Properties predicted by machine learning for materials that may not exist (not first-principles results)

formula & space group & system & functional & remark & result \\
\hline
GaN & #186 & Pd replacing Ga (Pd$_\text{Ga}$) & ML-DD-RSH-CAM & further charges may be stable & charge-state transition level (0/−) referenced to the VBM 2.2 eV \\
K$_{2}$MgSc$_{2}$O$_{8}$·2H$_{2}$O & #2 & - & ML-r²SCAN & - & bulk modulus K 51 GPa \\
SnHfO$_{x}$ glass (Sn:Hf = 65:35) & - & - & ML-r2SCAN+rVV10 & a learned potential made the glass & ΔE$_{f}$ -2.4 eV per atom \\
Ti$_{2}$Co$_{5}$Ni$_{6}$W$_{3}$ & #123 & - & ML-r²SCAN & - & formation energy per atom -0.1 eV per atom \\
BaSn & #12 & (20$\bar{1}$) surface & ML-RPBE & - & RPBE adsorption energy of N 0.4 eV \\
InAlAs (50% In)/In$_{0.1875}$Al$_{0.0625}$Ga$_{0.75}$As$_{0.5}$Sb$_{0.5}$ interface (substrate: InP(001)) & - & - & ML-HSE06 with spin–orbit coupling & this method failed a lab check & VBM of In$_{0.5}$Al$_{0.5}$As relative to In$_{0.1875}$Al$_{0.0625}$Ga$_{0.75}$As$_{0.5}$Sb$_{0.5}$ -0.7 eV \\
Ba$_{2}$Hg(BO$_{3}$)$_{2}$ & #60 & T/K = 300 & ML-r²SCAN & - & phonon thermal conductivity of the isotopically pure crystal 1.7 W/m-K \\
MgScAlO$_{4}$ & #10 & O self-interstitial (O$_\text{i}$) & ML-HSE06 & further charges may be stable & charge-state transition level (+/0) referenced to the VBM 0.9 eV \\
Bi$_{2}$NiTcO$_{6}$ & #15 & (31$\bar{4}$) surface & ML-r2SCAN+U & - & E$_{vac}$ − E$_{VBM}$ 4.7 eV \\
Pt6V5As & Immm & (101) surface & ML-r²SCAN & - & surface energy 1.9 J/m2 \\
Nb2RuB2 & P4/mbm & - & ML-r²SCAN & - & plasma frequency 3.9 eV \\
β-(Al$_{0.375}$Ga$_{0.625}$)$_{2}$O$_{3}$/β-(Al$_{0.625}$Ga$_{0.375}$)$_{2}$O$_{3}$ interface (substrate: β-Al$_{1.25}$Ga$_{0.75}$O$_{3}$(010)) & - & - & an ML model of a dielectric-dependent hybrid with spin–orbit coupling & this method failed a lab check & VBM of β-Al$_{0.75}$Ga$_{1.25}$O$_{3}$ relative to β-Al$_{1.25}$Ga$_{0.75}$O$_{3}$ 0.1 eV \\
ordered Ca$_{2}$Ge$_{0.5}$Si$_{0.5}$O$_{4}$ & #216 & (310) surface & ML-r²SCAN & - & E$_{vac}$ − E$_{VBM}$ 4.6 eV \\
Se$_{0.72}$Ge$_{0.16}$As$_{0.12}$ glass & - & - & ML-r²SCAN & a learned potential made the glass & dielectric constant κ (static) 9 \\
Sr$_{0.5}$Ca$_{0.5}$SnO$_{3}$/NaNb$_{0.75}$Sb$_{0.25}$O$_{3}$ interface (substrate: KNbO$_{3}$(001)) & - & - & an ML model of a dielectric-dependent hybrid with spin–orbit coupling & this method failed a lab check & VBM of Sr$_{0.5}$Ca$_{0.5}$SnO$_{3}$ relative to NaNb$_{0.75}$Sb$_{0.25}$O$_{3}$ -0.6 eV \\
As2OSe2 & P-1 & - & ML-r2SCAN+rVV10 & - & average lattice thermal conductivity κ$_{L}$ at room temperature without isotope scattering (Boltzmann transport equation, r2SCAN) 1.4 W/m-K \\
InYS3 & P21/m & - & ML-r2SCAN+rVV10 & - & bulk modulus K 36 GPa \\
Y$_{0.8}$B$_{0.2}$O$_{1.5}$ in contact with single-layer MoTe$_{2}$ & - & - & ML-r2SCAN with hybrid band edges & a learned potential made the glass; this method failed a lab check & ΔE$_{c}$ (Y$_{0.8}$B$_{0.2}$O$_{1.5}$ relative to MoTe$_{2}$) 2.9 eV \\
CaMoO$_{4}$ (001) on MgBr$_{2}$ (0001) & - & - & ML-r2SCAN+rVV10 & this method failed a lab check & interfacial work of separation 0.3 J/m2 \\
LiTlZnTeO$_{5}$ & #2 & (10$\bar{1}$) surface & ML-r2SCAN+rVV10 & - & E$_{vac}$ − E$_{VBM}$ 5.8 eV \\
As$_{0.46}$S$_{0.31}$Se$_{0.23}$ glass & - & - & ML-r2SCAN with HSE06's shift & a learned potential made the glass; this method failed a lab check & predicted Tauc gap energy E$_{T}$ 1.7 eV \\
Na$_{4}$BeZn$_{10}$Si$_{5}$F$_{46}$ & #2 & - & ML-r²SCAN & - & formation energy per atom -3.0 eV per atom \\
MoN$_{2}$ & #194 & - & ML-HSE06 & - & optical permittivity ε$_{opt}$ 15 \\
ordered In$_{2}$TeSe$_{1.5}$S$_{0.5}$ & #6 & (001) surface & ML-r2SCAN+rVV10 & - & surface energy 0.3 J/m2 \\